Properties predicted by machine learning for materials that may not exist

With an ML model of a dielectric-dependent hybrid with spin–orbit coupling, we obtain for β-Al0.75In0.25GaO3/β-Al0.5Ga1.5O3 on β-Al2O3(010) (remark: this method failed a lab check) a hole barrier from the first layer into the second of 0.02 eV.

Calculations on the junction between β-Ga1.5Al0.5O3 and β-In0.25Al0.75GaO3, (010) orientation, at the in-plane lattice constant of β-AlGaO3 with an ML model of a dielectric-dependent hybrid with spin–orbit coupling (remark: this method failed a lab check) yield a hole barrier from the first layer into the second of 0.02 eV.

Calculations on the junction between Bi0.5La0.5ScO3 and KTaO3, (001) orientation, at the in-plane lattice constant of SrTiO3 with an ML model of a dielectric-dependent hybrid with spin–orbit coupling (remark: this method failed a lab check) yield a hole barrier from the first layer into the second of 1.22 eV.

With an ML model of a dielectric-dependent hybrid with spin–orbit coupling, we obtain for the junction between Na0.5K0.5SbO3 and SrTi0.5Hf0.5O3, (001) orientation, at the in-plane lattice constant of SrTiO3 (remark: this method failed a lab check) a hole barrier from the first layer into the second of -0.57 eV.

Calculations on the junction between Sr0.5Ba0.5TiO3 and BaTiO3, (001) orientation, at the in-plane lattice constant of KTa0.75Nb0.25O3 with an ML model of a dielectric-dependent hybrid with spin–orbit coupling (remark: this method failed a lab check) yield a hole barrier from the first layer into the second of 0.00 eV.

Calculations on the junction between CaHfO3 and Sr0.5Ba0.5TiO3, (001) orientation, at the in-plane lattice constant of KNbO3 with an ML model of a dielectric-dependent hybrid with spin–orbit coupling (remark: this method failed a lab check) yield a hole barrier from the first layer into the second of -0.76 eV.

With an ML model of a dielectric-dependent hybrid with spin–orbit coupling, we obtain for Ba0.5Sr0.5Zr0.75Ti0.25O3/Ca0.5Pb0.5Sn0.5Ti0.5O3 on Ba0.5Sr0.5ZrO3(001) (remark: this method failed a lab check) a hole barrier from the first layer into the second of -1.02 eV.

Calculations on the junction between Pb0.5Ba0.5SnO3 and BaTi0.75Sn0.25O3, (001) orientation, at the in-plane lattice constant of Sr0.5Pb0.5Hf0.75Sn0.25O3 with an ML model of a dielectric-dependent hybrid with spin–orbit coupling (remark: this method failed a lab check) yield a hole barrier from the first layer into the second of -0.07 eV.

With an ML model of a dielectric-dependent hybrid with spin–orbit coupling, we obtain for the junction between β-Ga1.25Al0.75O3 and β-Ga1.75In0.25O3, (001) orientation, at the in-plane lattice constant of β-AlIn0.25Ga0.75O3 (remark: this method failed a lab check) a hole barrier from the first layer into the second of -0.07 eV.

With an ML model of a dielectric-dependent hybrid with spin–orbit coupling, we obtain for the junction between NaNbO3 and Y0.5La0.5GaO3, (001) orientation, at the in-plane lattice constant of PbSn0.75Ti0.25O3 (remark: this method failed a lab check) a hole barrier from the first layer into the second of 0.27 eV.

Calculations on the junction between K0.5Ag0.5Nb0.5Sb0.5O3 and Ag0.5K0.5TaO3, (001) orientation, at the in-plane lattice constant of SrTiO3 with an ML model of a dielectric-dependent hybrid with spin–orbit coupling (remark: this method failed a lab check) yield a hole barrier from the first layer into the second of -0.21 eV.

Calculations on the junction between SrHfO3 and LaIn0.25Sc0.75O3, (001) orientation, at the in-plane lattice constant of Ca0.5Pb0.5HfO3 with an ML model of a dielectric-dependent hybrid with spin–orbit coupling (remark: this method failed a lab check) yield a hole barrier from the first layer into the second of -0.56 eV.

Calculations on Ba0.5Ca0.5TiO3/KTaO3 on PbHfO3(001) with an ML model of a dielectric-dependent hybrid with spin–orbit coupling (remark: this method failed a lab check) yield a hole barrier from the first layer into the second of 0.27 eV.

Calculations on the junction between β-AlGaO3 and β-Ga2O3, (010) orientation, at the in-plane lattice constant of β-Al1.5In0.5O3 with an ML model of a dielectric-dependent hybrid with spin–orbit coupling (remark: this method failed a lab check) yield a hole barrier from the first layer into the second of -0.01 eV.

With an ML model of a dielectric-dependent hybrid with spin–orbit coupling, we obtain for the junction between Sr0.5Pb0.5Zr0.5Hf0.5O3 and LaY0.5Al0.5O3, (001) orientation, at the in-plane lattice constant of PbZr0.25Ti0.75O3 (remark: this method failed a lab check) a hole barrier from the first layer into the second of 0.84 eV.

Calculations on β-Al1.25Ga0.75O3/β-Al0.25In0.25Ga1.5O3 on β-Al0.5Ga1.5O3(010) with an ML model of a dielectric-dependent hybrid with spin–orbit coupling (remark: this method failed a lab check) yield a hole barrier from the first layer into the second of -0.10 eV.